bilayer CaC4N2H8O4
functional: ML-r2SCAN+rVV10
remark: this method failed a lab check
work of separation: 0.42 J/m²

La6Mn23Sb in Fm-3m, neutral Sb monovacancy, Sb-rich
functional: ML-r²SCAN
formation energy: 3.4 eV

Li2HgSnTe4(001) surface in I-4
functional: an ML model of the study of adsorption in HSE06 (starting from r2SCAN's structures)
adsorption energy of H by HSE06: 0.8 eV

SbCO3(11-20) surface in R-3c
functional: ML-r2SCAN+U
surface energy: 0.1 J/m2

Sc4NSe3(110) surface in Cmmm
functional: ML-r²SCAN
surface energy: 1.0 J/m2

Nb6V3O11 in P-3m1
functional: ML-r²SCAN
formation energy: -2.5 eV/atom

Ti3CB4(10-11) surface in P-6m2
functional: ML-GGA-PBEsol
surface energy: 3.5 J/m2

Mn2Cu5Al in Pbam
functional: ML-r²SCAN
predicted band gap: 0.0 eV